Machine-learning estimates, not calculations

{"formula": "Pm-3m LiTl(110) on Pm-3m CoAl(111)", "xc": "surrogate r2SCAN+rVV10", "work of separation [J/m2]": 2.45}
{"formula": "orthorhombic Pt2Ge3(100)/cubic Mo3Si(111) junction", "xc": "surrogate r2SCAN+rVV10", "work of separation [J/m2]": 4.14}
{"formula": "tetragonal In(001)/cubic GaN(111)A junction", "xc": "surrogate r2SCAN+rVV10", "remark": "this method failed a lab check: work of separation", "work of separation [J/m2]": 2.18}
{"formula": "rhombohedral LiPb(01-12)/tetragonal V8N(100) junction", "xc": "surrogate r2SCAN+rVV10", "work of separation [J/m2]": 2.45}
{"formula": "cubic V3Sb(100)/rhombohedral LaCuO3(01-12) junction", "xc": "surrogate r2SCAN+rVV10", "work of separation [J/m2]": 6.41}
{"formula": "film of Pt(001) on cubic perovskite-type SrVO3(110)", "xc": "surrogate r2SCAN+rVV10", "remark": "this method has passed no lab check, and failed one on pairs that react", "work of separation [J/m2]": 1.47}
{"formula": "P63/mmc Ti2AlN(0001) on P6222 NbGe2(10-11)", "xc": "surrogate r2SCAN+rVV10", "work of separation [J/m2]": 4.01}
{"formula": "cubic TbAs(100)/cubic LaPd3(100) junction", "xc": "surrogate r2SCAN+rVV10", "work of separation [J/m2]": 2.6}
{"formula": "orthorhombic FeAl3Si2(001)/monoclinic TiO(20-1) junction", "xc": "surrogate r2SCAN+rVV10", "work of separation [J/m2]": 2.08}
{"formula": "tetragonal Mo5Ge3(110)/monoclinic MgWO4(010) junction", "xc": "surrogate r2SCAN+rVV10", "remark": "this method failed a lab check: work of separation", "work of separation [J/m2]": 0.98}
{"formula": "film of Tl(0001) on rock salt-type ScN(001)", "xc": "surrogate r2SCAN+rVV10", "remark": "this method failed its lab check", "work of separation [J/m2]": 0.67}
{"formula": "Pm-3m ThRh3(100) on Cmcm LaRh(010)", "xc": "surrogate r2SCAN+rVV10", "work of separation [J/m2]": 3.6}
{"formula": "cubic ErMg(100)/orthorhombic ScSi(111) junction", "xc": "surrogate r2SCAN+rVV10", "work of separation [J/m2]": 2.3}
{"formula": "hexagonal AlTi4N3(0001)/trigonal BaMg2As2(0001) junction", "xc": "surrogate r2SCAN+rVV10", "remark": "this method failed a lab check: work of separation", "work of separation [J/m2]": 2.02}
{"formula": "Pm-3m ScPd3(100) on P42/mnm IrO2(100)", "xc": "surrogate r2SCAN+rVV10", "work of separation [J/m2]": 3.91}
{"formula": "tetragonal Hf3Si2(111)/tetragonal YSi2(001) junction", "xc": "surrogate r2SCAN+rVV10", "work of separation [J/m2]": 3.09}
{"formula": "orthorhombic Cu3Al(100)/orthorhombic Ag2BaSnS4(100) junction", "xc": "surrogate r2SCAN+rVV10", "remark": "this method failed a lab check: work of separation", "work of separation [J/m2]": 1.14}
{"formula": "cubic MgAl2O4(110)/cubic LiBr(110) junction", "xc": "surrogate r2SCAN+rVV10", "work of separation [J/m2]": 0.92}
{"formula": "P4/nmm PbClF(001) on R-3 CaSnO3(01-12)", "xc": "surrogate r2SCAN+rVV10", "work of separation [J/m2]": 0.76}
{"formula": "tetragonal Nb4O5(100)/cubic TiRu(110) junction", "xc": "surrogate r2SCAN+rVV10", "work of separation [J/m2]": 3.51}
{"formula": "cubic Bi2Ru2O7(100)/TaN(10-11) [P-62m] junction", "xc": "surrogate r2SCAN+rVV10", "work of separation [J/m2]": 2.19}
{"formula": "orthorhombic NbB(001)/cubic KF(100) junction", "xc": "surrogate r2SCAN+rVV10", "remark": "this method failed a lab check: work of separation", "work of separation [J/m2]": 0.53}
{"formula": "monoclinic Ba3P14(010)/hexagonal GaN(10-10) junction", "xc": "surrogate r2SCAN+rVV10", "work of separation [J/m2]": 0.95}
{"formula": "Fd-3m YNi2(111) on C2/c GdNbO4(010)", "xc": "surrogate r2SCAN+rVV10", "remark": "this method failed a lab check: work of separation", "work of separation [J/m2]": 1.85}
{"formula": "Fm-3m Au(100) on Pm-3m RuAl(110)", "xc": "surrogate r2SCAN+rVV10", "work of separation [J/m2]": 3.48}
{"formula": "hexagonal PdTe(10-10)/hexagonal Hf2S(0001) junction", "xc": "surrogate r2SCAN+rVV10", "work of separation [J/m2]": 3.26}
{"formula": "R-3m RbLaSe2(10-14) on R-3m B6P(10-11)", "xc": "surrogate r2SCAN+rVV10", "work of separation [J/m2]": 1.19}
{"formula": "hexagonal Co(10-10)/monoclinic GdTaO4(010) junction", "xc": "surrogate r2SCAN+rVV10", "remark": "this method failed a lab check: work of separation", "work of separation [J/m2]": 1.16}
{"formula": "tetragonal LuVO4(100)/tetragonal TbVO4(100) junction", "xc": "surrogate r2SCAN+rVV10", "work of separation [J/m2]": 1.66}
{"formula": "cubic Ag(111)/hexagonal Co(10-11) junction", "xc": "surrogate r2SCAN+rVV10", "work of separation [J/m2]": 2.59}
{"formula": "film of Pb(001) on rock salt-type ZrC(001)", "xc": "surrogate r2SCAN+rVV10", "remark": "this method has passed no lab check, and failed one on pairs that react", "work of separation [J/m2]": 1.02}
{"formula": "tetragonal HfSiS(001)/cubic YZn(111) junction", "xc": "surrogate r2SCAN+rVV10", "work of separation [J/m2]": 1.32}